# Surrogate-model predictions for real and hypothetical materials (not first-principles results)

We ran ML-HSE on Sr2FeInO6 [P4/mmm] and found that its estimated band gap is 0.00 eV. When Cu6Mg2B2C5 [R-3c, no. 167] is calculated with ML-HSE, the estimated band gap is 0.00 eV. When KEuSiS4 [P-1] is calculated with ML-HSE, the estimated band gap is 1.15 eV. We ran ML-HSE on BiCo6Lu3O12 [P2_1/c, no. 14] and found that its estimated band gap is 2.57 eV. We ran ML-HSE on La2Pt3GeMn4 [P-4m2] and found that its estimated band gap is 0.00 eV. We ran ML-HSE on Y2Te2S [C2/m, no. 12] and found that its estimated band gap is 1.36 eV. We ran ML-HSE on Nb6Ba3Si8Ge4O42 [Cmm2, no. 35] and found that its estimated band gap is 4.47 eV. When NbInTe4 [Pmn2_1, no. 31] is calculated with ML-HSE, the estimated band gap is 0.00 eV. When Al4Mn5Sc16Si3C8 [R3m, no. 160] is calculated with ML-HSE, the estimated band gap is 0.00 eV. We ran ML-HSE on CuDyOSe [P4/nmm, no. 129] (remark: 4f levels left out) and found that its estimated band gap is 2.39 eV. We ran ML-G0W0 with spin-orbit coupling on Mn2ZnCdTe4 [I-42d] and found that its estimated band gap is 2.43 eV. We ran ML-HSE on Zr12NiAg11F72 [C2/m, no. 12] and found that its estimated band gap is 2.00 eV. We ran ML-HSE06+D3 on GaPSe2S2 [P222, no. 16] and found that its estimated band gap is 2.66 eV. When Cs5Br4Cl [Immm, no. 71] is calculated with ML-HSE, the estimated band gap is 5.59 eV. When ScMgS2 [P6_3/mmc, no. 194] is calculated with ML-HSEsol, the estimated band gap is 0.00 eV. We ran ML-DD-r2SCANH with spin-orbit coupling on WPbSn2Ba2O10 [Pc, no. 7] and found that its estimated band gap is 4.16 eV. When ZnCd23Mg8Se32 [P-42m, no. 111] is calculated with ML-HSEsol, the estimated band gap is 1.98 eV. We ran ML-HSE on La5AsTe4 [I4/mmm, no. 139] and found that its estimated band gap is 0.00 eV. When PbLi2N [P6_3/mmc, no. 194] is calculated with ML-HSE, the estimated band gap is 0.00 eV. We ran ML-G0W0 with spin-orbit coupling on Ca4Sr8Te3SeS24 [Pc, no. 7] and found that its estimated band gap is 2.53 eV. When AgNiLaSb2 [P4/nmm, no. 129] is calculated with ML-HSE, the estimated band gap is 0.00 eV. We ran ML-HSE on ScLa2Ra3N8O4 [R3, no. 146] and found that its estimated band gap is 0.27 eV. When InGaB2As4 [I-4, no. 82] is calculated with ML-HSE, the estimated band gap is 1.46 eV. We ran ML-HSE on Au7Cu8Mg12Cs [P-3m1, no. 164] and found that its estimated band gap is 0.00 eV.